Machine-learning estimates, not calculations

Task: estimate the ML-predicted r²SCAN+rVV10 result for a monoclinic TiS3 (001)/cubic TiNiSn (110) stack.
Answer: interface separation energy 1.59 J/m²

Task: estimate the ML-predicted r²SCAN+rVV10 result for a CsCl-type SmRh (111)/β-Mg2V2O7 (001) stack (remark: this method failed a lab check: work of separation).
Answer: interface separation energy 1.86 J/m²

Task: estimate the ML-predicted r²SCAN+rVV10 result for a cubic SrPd2 (100)/rhombohedral Zr3O (10-11) stack.
Answer: interface separation energy 2.89 J/m²

Q: What does ML-predicted r²SCAN+rVV10 give for an α-Ta (110)/B2 VTc (110) stack?
A: The interface separation energy is 5.3 J/m².

Q: What does ML-predicted r²SCAN+rVV10 give for an orthorhombic Cr3C2 (001)/monoclinic Sc2Si2O7 (110) stack (remark: this method failed a lab check: work of separation)?
A: The interface separation energy is 1.57 J/m².

Task: estimate the ML-predicted r²SCAN+rVV10 result for a tetragonal SnF4 (001)/tetragonal MnO2 (100) stack.
Answer: interface separation energy 0.77 J/m²

Q: What does ML-predicted r²SCAN+rVV10 give for Fm-3m SrF2(110) on Pa-3 PtP2(110)?
A: The interface separation energy is 0.53 J/m².

Task: estimate the ML-predicted r²SCAN+rVV10 result for R-3c TeO3(0001) on Pbcm PbO(100).
Answer: interface separation energy 1.23 J/m²

Task: estimate the ML-predicted r²SCAN+rVV10 result for a hexagonal MoN (11-20)/λ-LaBO3 (011) stack (remark: this method failed a lab check: work of separation).
Answer: interface separation energy 1.76 J/m²

Q: What does ML-predicted r²SCAN+rVV10 give for P63/mmc Er(0001) on I41/amd YVO4(100) (remark: this method failed a lab check: work of separation)?
A: The interface separation energy is 2.41 J/m².

Task: estimate the ML-predicted r²SCAN+rVV10 result for Cmcm TiSi2(010) on Fm-3m DyH2(110).
Answer: interface separation energy 2.27 J/m²

Task: estimate the ML-predicted r²SCAN+rVV10 result for a tetragonal Mn2Au (001)/cubic ZrC (100) stack.
Answer: interface separation energy 3.56 J/m²

Task: estimate the ML-predicted r²SCAN+rVV10 result for a cubic CdTe (100)/orthorhombic AlO2H (100) stack.
Answer: interface separation energy 0.29 J/m²

Q: What does ML-predicted r²SCAN+rVV10 give for an α-Ga (100)/orthorhombic SnS (100) stack (remark: this method failed a lab check: work of separation)?
A: The interface separation energy is 0.56 J/m².

Q: What does ML-predicted r²SCAN+rVV10 give for a bcc Na (100)/tetragonal MnO2 (100) stack (remark: this method failed a lab check: work of separation)?
A: The interface separation energy is 1.7 J/m².

Task: estimate the ML-predicted r²SCAN+rVV10 result for Fm-3m Co2MnSi(111) on Fm-3m PbTe(111) (remark: this method failed a lab check: work of separation).
Answer: interface separation energy 1.92 J/m²